Estimates for ideal, clean interfaces

| formula | method | remark | interface separation energy [J/m²] |
|---|---|---|---|
| hexagonal Nb2GaC (0001)/trigonal SnS2 (0001) junction | ML-estimated r2SCAN+rVV10 | this method failed a lab check: work of separation | 3.78 |
| hcp Os (0001)/SnSe (100) (Pnma) junction | ML-estimated r2SCAN+rVV10 | this method failed a lab check: work of separation | 1.64 |
| rhombohedral Th3N4 (0001)/tetragonal LaCuOS (001) junction | ML-estimated r2SCAN+rVV10 | - | 1.35 |
| orthorhombic PtGe (001)/hexagonal YGa2 (10-11) junction | ML-estimated r2SCAN+rVV10 | - | 2.15 |
| bcc Nb (110)/orthorhombic LaGaO3 (001) junction | ML-estimated r2SCAN+rVV10 | this method failed a lab check: work of separation | 2.72 |
| hexagonal Zr (0001)/tetragonal ZnGa2Te4 (100) junction | ML-estimated r2SCAN+rVV10 | this method failed a lab check: work of separation | 1.85 |
| spinel MgIn2S4 (100)/monoclinic BiO2 (100) junction | ML-estimated r2SCAN+rVV10 | - | 1.04 |
| I-42m Cu2CdGeTe4(001) on F-43m HfPdSn(100) | ML-estimated r2SCAN+rVV10 | - | 1.87 |